* Co [P6_3/mmc, No. 194], Ru at infinite dilution: ML-r²SCAN heat of solution with respect to the pure elemental solute 0.67 eV
* a-Bi0.44W0.34Nb0.22O2.23: ML-r2SCAN+rVV10 (remark: a learned potential made the glass) mass density 6.64 g/cm3
* Ti2Si4Ag2O13 [C2, No. 5], N_O center, in the growth that favours it most: ML-r2SCAN with HSE06 band edges (remark: further charges may be stable) formation energy for E_F in the middle of the band gap 3.52 eV
* a-Ga15Si54Te31: ML-r2SCAN+D3 (remark: a learned potential made the glass) formation energy per atom -0.08 eV per atom
* Al9Sb5Te6 [Pmm2], at 300 K: ML-r2SCAN+rVV10 κ_L (isotopically pure) 6.4 W m⁻¹ K⁻¹
* Cs10Ge4WO16(001) surface [Cm, No. 8]: ML-r²SCAN E_surf 0.26 J/m^2
* ZrThSbN2 [P6_3/mmc, No. 194]: ML-r²SCAN unscreened plasma frequency 4.50 eV
* CsAs2Te4 [P-1, No. 2]: ML-r2SCAN+rVV10 shear modulus of elasticity 7.6 GPa
* SrGeTeO6 (0001) [P312]/barium titanate (110) [P4mm] interface: ML-r2SCAN+rVV10 with HSE06 band edges ΔE_v (SrGeTeO6 relative to BaTiO3) -0.40 eV
* a-Si0.54B0.21Al0.16Y0.09OxNy (N/(N+O) = 0.33): ML-r2SCAN+rVV10 (remark: a learned potential made the glass) Young modulus 113 GPa
* rock-salt SrPo: ML-r²SCAN electronic part of the relative permittivity at the r²SCAN level 6.12
* Zn2GaGe4F15 [R3]: ML-DD-r2SCANH predicted band gap 7.80 eV